Compound & Theory & Remark & Hole barrier from the first layer into the second [eV] \\
\hline
Si₀.₅₃₁₂₅Ge₀.₄₆₈₇₅/In₀.₂₅Al₀.₇₅As heterostructure, (001) orientation, at the in-plane lattice constant of GaAs & ML-HSE06 with spin–orbit coupling & this method failed a lab check & 0.5 \\